Machine-learning estimates, not calculations

crystal & functional & remark & result \\
\hline
P4/mmm TaRu(101) on P63/mmc Dy(0001) & ML-r²SCAN+rVV10 & - & interface separation energy 3.51 J/m² \\
orthorhombic ZrPtGe(100) on a cubic LaRh₂(100) substrate & ML-r²SCAN+rVV10 & - & interface separation energy 3.71 J/m² \\
FeB-type ZrGe(110) on a hexagonal WC(10-11) substrate & ML-r²SCAN+rVV10 & - & interface separation energy 3.24 J/m² \\
Cmcm CaAg(010) on Fm-3m Au(100) & ML-r²SCAN+rVV10 & - & interface separation energy 2.32 J/m² \\
cubic SrSe(100) on a tetragonal AuI(001) substrate & ML-r²SCAN+rVV10 & - & interface separation energy 0.26 J/m² \\
hexagonal Co(0001) on an orthorhombic TiSi(210) substrate & ML-r²SCAN+rVV10 & - & interface separation energy 3.88 J/m² \\
cubic V₃Sn(110) on an ε-Cu₁₅Si₄(110) substrate & ML-r²SCAN+rVV10 & - & interface separation energy 4.59 J/m² \\
P21/m Nb2Se3(10-1) on P-62m Pt2Ge(10-10) & ML-r²SCAN+rVV10 & - & interface separation energy 1.08 J/m² \\
trigonal GeO₂(10-10) on a rhombohedral NaScO₂(0001) substrate & ML-r²SCAN+rVV10 & - & interface separation energy 1.26 J/m² \\
trigonal CaMg₂Sb₂(10-11) on a cubic Ar(100) substrate & ML-r²SCAN+rVV10 & - & interface separation energy 0.14 J/m² \\
hexagonal GaN(11-20) on a monoclinic ZrSe₃(001) substrate & ML-r²SCAN+rVV10 & - & interface separation energy 0.36 J/m² \\
cubic HoTl(100) on a cubic RuAl(110) substrate & ML-r²SCAN+rVV10 & - & interface separation energy 3.36 J/m² \\
P6222 NbSi2(10-10) on P3121 BeF2(01-11) & ML-r²SCAN+rVV10 & this method failed a lab check: work of separation & interface separation energy 1.2 J/m² \\
cubic NaBr(100) on a cubic Mg₂Sn(111) substrate & ML-r²SCAN+rVV10 & - & interface separation energy 0.42 J/m² \\
B-ended AlB₂(0001) covered by Li(110) & ML-r²SCAN+rVV10 & this method has passed no lab check, and failed one on pairs that react & work of interfacial separation per unit area 3.57 J/m² \\
fcc Cu(110) on a pyrite-type RuTe₂(110) substrate & ML-r²SCAN+rVV10 & this method failed a lab check: work of separation & interface separation energy 1.91 J/m² \\
Im-3m Na(110) on F-43m GaN(100) & ML-r²SCAN+rVV10 & this method failed a lab check: work of separation & interface separation energy 2.29 J/m² \\
anti-ThCr2Si2-type Gd₂BiO₂(101) on a fcc Ni(100) substrate & ML-r²SCAN+rVV10 & - & interface separation energy 2 J/m² \\
P4/mbm Hf3Ge2(100) on Cmcm Ta3N5(001) & ML-r²SCAN+rVV10 & this method failed a lab check: work of separation & interface separation energy 3.16 J/m² \\
monoclinic Co₂Al₉(001) on a cubic Ca(100) substrate & ML-r²SCAN+rVV10 & - & interface separation energy 1.88 J/m² \\
cubic LuMg(111) on a hexagonal CaIn₂P₂(0001) substrate & ML-r²SCAN+rVV10 & this method failed a lab check: work of separation & interface separation energy 2.7 J/m² \\
P63/mmc Ti(0001) on Fd-3m LaNi2(111) & ML-r²SCAN+rVV10 & - & interface separation energy 2.91 J/m² \\
fcc Pd(100) on a GaSe(0001) [P6₃/mmc] substrate & ML-r²SCAN+rVV10 & this method failed a lab check: work of separation & interface separation energy 1.13 J/m² \\
cubic KMgF₃(110) on a monoclinic LaTaO₄(001) substrate & ML-r²SCAN+rVV10 & - & interface separation energy 1.07 J/m² \\